Calculated results with some random noise added

We ran approximate HSE06 on the Mg<sub>Si</sub>–O<sub>i</sub> complex in 4H-SiC and found that its E<sub>c</sub> − ε(0/-1) is 2.32 eV.